ML-r2SCAN+rVV10 predicts that PdGe2 (space group Pnnm) has a shear modulus μ of 47.3 GPa.

ML-DFT-r2SCAN predicts that Cr5Ge3 (space group I-43m) has a shear modulus μ of 53 GPa.